# A fitted model's guesses

KTbF4 (I41/a) / ML-r2SCAN0 / static k value 7.3
Ge–Si–Sb–Se glass (13 at.% Ge, 15 at.% Si, 26 at.% Sb and 46 at.% Se) / an ML model of a learned potential / density 4.41 g/cm³
Al2 Ni1 O4 (I-4, tetragonal), (1 0 0) surface / ML-r2SCAN+U / ionization energy 6.50 eV
K2HfB5SbO13 (P21/c) / ML-r2SCAN / hole eff. mass 16.8 mₑ